Surrogate-model predictions

1. ScB2(11-20)/LaH2(111) interface: surrogate r2SCAN+rVV10 ideal work of separation 2.03 J/m^2